{"compound": "RhGaO3", "space_group": "C2/c, monoclinic", "method": "ML-r2SCAN", "remark": "without LO-TO splitting", "top zone-centre optical mode [cm^-1]": 723}
{"compound": "In7BS12", "space_group": "P31c, trigonal", "method": "ML-r2SCAN+rVV10", "remark": "without LO-TO splitting", "top zone-centre optical mode [cm^-1]": 690}
{"compound": "CsK(ClO4)2", "space_group": "P21/m, monoclinic", "method": "ML-r2SCAN", "remark": "without LO-TO splitting", "top zone-centre optical mode [cm^-1]": 1193}
{"compound": "Cu2MnTi3S8", "space_group": "R-3m, rhombohedral", "method": "ML-r2SCAN", "remark": "without LO-TO splitting", "top zone-centre optical mode [cm^-1]": 388}
{"compound": "CaTa2O2C2", "space_group": "Cmc21, orthorhombic", "method": "ML-r2SCAN", "remark": "without LO-TO splitting", "top zone-centre optical mode [cm^-1]": 927}
{"compound": "Bi2WO6", "space_group": "Aea2, orthorhombic", "method": "ML-HSE06", "remark": "without LO-TO splitting", "top zone-centre optical mode [cm^-1]": 983}
{"compound": "Zn4BiAuO6", "space_group": "Pm", "method": "ML-r2SCAN", "remark": "without LO-TO splitting", "top zone-centre optical mode [cm^-1]": 644}
{"compound": "Pu2CdPbF12", "space_group": "R-3m", "method": "ML-r2SCAN+U", "remark": "without LO-TO splitting", "top zone-centre optical mode [cm^-1]": 518}